Estimated by a model fitted to DFT

[estimated r2SCAN+rVV10] HgI2(001) with a ThN(111) overlayer (remark: this method failed a lab check: work of separation): work of separation = 2.21 J/m²
[estimated r2SCAN+rVV10] MgB2(10-11) with a Pt(111) overlayer: work of separation = 3.9 J/m²
[estimated r2SCAN+rVV10] ZrSi2(010) with a Ni(111) overlayer: work of separation = 4.75 J/m²
[estimated r2SCAN+rVV10] Pnma MoGe2(001) on P63/mmc K3Bi(0001) (remark: this method failed a lab check: work of separation): work of separation = 0.97 J/m²
[estimated r2SCAN+rVV10] KCuO2(010) with a Pb2O3(10-1) overlayer: work of separation = 0.4 J/m²
[estimated r2SCAN+rVV10] V3Si(100) with a MoSi2(001) overlayer: work of separation = 4.45 J/m²
[estimated r2SCAN+rVV10] ScSb(100) with a TaB2(10-12) overlayer: work of separation = 2.08 J/m²
[estimated r2SCAN+rVV10] Cu3Sn(021) with a ThGe(100) overlayer: work of separation = 2.11 J/m²
[estimated r2SCAN+rVV10] PaIr3(100) with a Co2MnSi(110) overlayer: work of separation = 4.51 J/m²
[estimated r2SCAN+rVV10] Pt(110) with a Pd(100) overlayer: work of separation = 3.58 J/m²
[estimated r2SCAN+rVV10] TiSi2(001) [Cmcm] with a Zr2Si(101) overlayer: work of separation = 3.03 J/m²
[estimated r2SCAN+rVV10] Sm2O2Se(01-11) with a NdSF(001) overlayer: work of separation = 0.87 J/m²